Surrogate-model predictions (not simulated directly)

[ML-r²SCAN with spin–orbit coupling] Na2W2Se7 (P2/c): r2SCAN band gap with spin-orbit coupling = 0.98 eV
[ML-r²SCAN with spin–orbit coupling] LaO₁₂Se₃Y (No. 2): r2SCAN band gap with spin-orbit coupling = 4.79 eV
[ML-r²SCAN with spin–orbit coupling] BiKO₈S₂ (No. 62): r2SCAN band gap with spin-orbit coupling = 3.93 eV
[ML-r²SCAN with spin–orbit coupling] ordered LiTe₀.₅S₁.₅ (No. 9): r2SCAN band gap with spin-orbit coupling = 2.03 eV
[ML-r²SCAN with spin–orbit coupling] K₂La₄O₁₃SSb₂ (No. 2): r2SCAN band gap with spin-orbit coupling = 3.63 eV
[ML-r²SCAN with spin–orbit coupling] LaO₁₂Sr₄V₂Y (No. 4): r2SCAN band gap with spin-orbit coupling = 2.46 eV
[ML-r²SCAN with spin–orbit coupling] C₄H₄Cl₄O (No. 14): r2SCAN band gap with spin-orbit coupling = 4.26 eV
[ML-r²SCAN with spin–orbit coupling] BaMoO₄ (No. 88): r2SCAN band gap with spin-orbit coupling = 4.55 eV
[ML-r²SCAN with spin–orbit coupling] scheelite-type H₄NO₄Tc: r2SCAN band gap with spin-orbit coupling = 3.76 eV
[ML-r²SCAN with spin–orbit coupling] BeSe (No. 166): r2SCAN band gap with spin-orbit coupling = 3.04 eV
[ML-r²SCAN with spin–orbit coupling] CsO₂RbSSi (No. 12): r2SCAN band gap with spin-orbit coupling = 4.12 eV
[ML-r²SCAN with spin–orbit coupling] C₂₄H₃₂P₂O₄ (No. 2): r2SCAN band gap with spin-orbit coupling = 3.73 eV
[ML-r²SCAN with spin–orbit coupling] Br₂Fr₂I₄Po (No. 139): r2SCAN band gap with spin-orbit coupling = 1.45 eV
[ML-r²SCAN with spin–orbit coupling] Bi₃Br₁₈Cl₂In₈Rb₃ (No. 146): r2SCAN band gap with spin-orbit coupling = 1.77 eV
[ML-r²SCAN with spin–orbit coupling] Al₇MnO₄₈W₁₂ (No. 1): r2SCAN band gap with spin-orbit coupling = 1.46 eV
[ML-r²SCAN with spin–orbit coupling] GeMnO₄ (No. 51): r2SCAN band gap with spin-orbit coupling = 1.21 eV